These calculated values have been blurred a little, so none is exact

Calculations on Ti migration by the vacancy mechanism in BN (F-43m) (zinc-blende, on B's site, paired with a vacancy of B, charge -2) with approximate r2SCAN yield a migration barrier in all three dimensions of 4.67 eV.

With approximate r2SCAN, we obtain for Ru migration by the interstitial mechanism in YOF (R-3m) (rhombohedral, charge +2) (remark: r2SCAN's barrier changed by +0.42 eV from the smaller supercell to the larger, so it may not be converged in the cell's size; In r2SCAN the search met a form with two or more host atoms on other elements' sites, 3.0 eV under the path's top; If the spin changes on the way, to 2 unpaired electrons, the barrier in r2SCAN could be as low as 4.18 eV; If the spin changes on the way, to 2 unpaired electrons, the barrier in HSE06 could be as low as 4.18 eV) a migration barrier within the (0 0 1) plane of 4.48 eV.

With approximate r2SCAN, we obtain for Fe diffusing interstitially in wurtzite GaN (#186) (+1 charge state, unpaired electrons: 3) a migration barrier within the (0 0 1) plane of 0.99 eV.

With approximate r2SCAN, we obtain for Al diffusing interstitially in β-Si₃N₄ (#176) (+3 charge state) a migration energy along [0 0 1] of 0.43 eV.

With approximate HSE06, we obtain for Co diffusing interstitially in ordered ferroelectric ZrHfO₄ (#7) (+3 charge state) (remark: At the highest saddle the closed shell isn't the lowest electronic state; If the spin changes on the way, to 2 unpaired electrons, the barrier in r2SCAN in the smaller cell could be as low as 3.18 eV; If the spin changes on the way, to 4 unpaired electrons, the barrier in r2SCAN could be as low as 2.86 eV; If the spin changes on the way, to 4 unpaired electrons, the barrier in HSE06 could be as low as 2.88 eV) a migration energy along [1 0 0] of 3.45 eV.

Calculations on vacancy-mediated Au diffusion on the Al sublattice in fcc Al (#225) with approximate r2SCAN yield a migration barrier in all three dimensions of 0.6 eV.

With approximate HSE06, we obtain for Ar diffusing interstitially in rock-salt MgO (#225) (neutral) a migration barrier in all three dimensions of 0.13 eV.

Calculations on vacancy-mediated Cd diffusion on the Ca sublattice in fluorite-type CaF₂ (#225) (-2 charge state) with approximate r2SCAN yield a migration barrier in all three dimensions of 2.27 eV.

Calculations on Zn diffusing interstitially in zinc-blende GaP (#216) (neutral) with approximate r2SCAN yield a migration barrier in all three dimensions of 0.83 eV.

Calculations on Re migration by the vacancy mechanism in NiSi2 (Fm-3m) (fluorite-type, on Ni's site, paired with a vacancy of Ni) with approximate r2SCAN (remark: The final single points moved r2SCAN's barrier by +0.30 eV, so it depends on the k-points, or on which electronic state a run finds; In r2SCAN the search met a form with two or more host atoms on other elements' sites, 2.6 eV under the path's top; The r2SCAN search in 96 sites also met a path whose top is at only about 2.8 eV) yield a migration barrier in all three dimensions of 4.58 eV.

With approximate r2SCAN, we obtain for H diffusing interstitially in corundum Al₂O₃ (#167) (-1 charge state) a migration barrier in all three dimensions of 1.13 eV.

Calculations on Ca diffusing interstitially in zinc-blende ZnS (#216) (+2 charge state) with approximate HSE06 yield a migration barrier in all three dimensions of 0.77 eV.

Calculations on Pd diffusing interstitially in zircon-type ZrSiO₄ (#141) (neutral) with approximate r2SCAN yield a migration energy along [0 0 1] of 0.41 eV.

Calculations on In diffusing interstitially in zinc-blende ZnSe (#216) (+3 charge state) with approximate r2SCAN yield a migration barrier in all three dimensions of 1.81 eV.

Calculations on Zn migration by the interstitial mechanism in YF3 (Pnma) (orthorhombic, charge 0) with approximate r2SCAN yield a migration energy along [0 1 0] of 0.48 eV.

With approximate r2SCAN, we obtain for Be diffusing interstitially in garnet Al₅Y₃O₁₂ (#230) (+2 charge state) a migration barrier in all three dimensions of 0.49 eV.

Calculations on Si diffusing interstitially in rutile GeO₂ (#136) (+2 charge state) with approximate HSE06 (remark: At the lowest form or the saddle a carrier is only weakly bound, and spreads over much of the supercell) yield a migration energy along [0 0 1] of 1.68 eV.

Calculations on S diffusing interstitially in zinc-blende GaAs (#216) (neutral) with approximate HSE06 yield a migration barrier in all three dimensions of 1.08 eV.

Calculations on Co migration by the interstitial mechanism in SrTiO3 (I4/mcm) (tetragonal, charge +2, unpaired electrons: 1) with approximate r2SCAN (remark: The search reached its limit of time before it had tried every likely hop, so a lower path is likelier than usual; If the spin changes on the way, to 3 unpaired electrons, the barrier in r2SCAN could be as low as 1.56 eV; If the spin changes on the way, to 3 unpaired electrons, the barrier in HSE06 could be as low as 1.48 eV) yield a migration barrier in all three dimensions of 1.56 eV.

With approximate r2SCAN, we obtain for Ge migration by the interstitial mechanism in BAs (F-43m) (zinc-blende, charge +2) (remark: In r2SCAN a form with the displaced host atom further from the guest, or the host further rearranged, lies up to 0.7 eV below the lowest compact form) a migration barrier in all three dimensions of 1.66 eV.

Calculations on Cr diffusing interstitially in rutile SnO₂ (#136) (+3 charge state, unpaired electrons: 3) with approximate HSE06 (remark: By the program's test, r2SCAN's top is a crossing of two electronic states, and not a smooth saddle) yield a migration energy along [0 0 1] of 1.21 eV.

Calculations on In diffusing interstitially in zinc-blende CdTe (#216) (+3 charge state) with approximate r2SCAN (remark: In r2SCAN a form with the displaced host atom further from the guest, or the host further rearranged, lies up to 0.6 eV below the lowest compact form) yield a migration barrier in all three dimensions of 0.91 eV.

With approximate r2SCAN, we obtain for C migration by the interstitial mechanism in ZnO (P63mc) (wurtzite, charge +2) a migration barrier within the (0 0 1) plane of 0.97 eV.

With approximate r2SCAN, we obtain for vacancy-mediated Zn diffusion on the Ti sublattice in rock-salt TiN (#225) a migration barrier in all three dimensions of 3.09 eV.